# Neural-network predictions for possibly hypothetical materials (not first-principles results)

ML-r²SCAN run on monoclinic cesium potassium beryllium oxide (Cs₂K₄Be₂O₅) [C2/m], (113̄)-oriented surface, from the bulk band edges finished: VBM depth below vacuum = 2.40 eV
ML-r²SCAN run on tetragonal Ta-Mn-Al compound Ta₂Mn₃Al [P4/mbm] finished: average linear thermal expansion coefficient at room temperature = 8.7 ppm/K
an ML model of the study of a defect (r2SCAN+rVV10, against HSE06's band edges) run on orthorhombic magnesium zinc sulfide (MgZn₂S₃) [Imm2], Hᵢ center (remark: further charges may be stable) finished: mid-gap defect formation energy in the most favourable chemical-potential limit = 2.03 eV
an ML model of a learned potential run on amorphous Ge18Ga11Te62Se9 finished: dens. = 5.22 g/cc
ML-r²SCAN run on monoclinic GaAs₃O₉ [P2₁/c] finished: optical permittivity ε_opt = 2.98
ML-r2SCAN+rVV10 run on Y9Hf3UBi16 [Cm] finished: K0 = 62 GPa
ML-r2SCAN+rVV10 run on amorphous Hf₂₆.₁Sr₆Zr₃.₂O₆₄.₇ (remark: a learned potential made the glass) finished: dens. = 8.18 g/cc
ML-r²SCAN run on tetragonal barium gold silicide (BaAu₃Si) [P4/nmm] finished: K0 = 79 GPa
an ML model of a learned potential run on amorphous Si₂₁.₄La₁₅.₃Ti₁.₅O₄₇.₅N₁₄.₂ finished: dens. = 4.40 g/cc
ML-r2SCAN+rVV10 with HSE06 band edges run on 1L-ZrSe₂/rhodium(111) interface (remark: this method failed a lab check) finished: Ec − EF at the interface = 0.41 eV
ML-r²SCAN run on C12H15N7O2 [P21/m], neutral O vacancy, O-rich finished: defect formation enthalpy ΔHf = 2.85 eV
ML-RPBE run on tetragonal iridium rhodium hydride (Ir₂RhH₂) [I4/mmm], (114)-oriented surface finished: H adsorption energy (RPBE) = -0.34 eV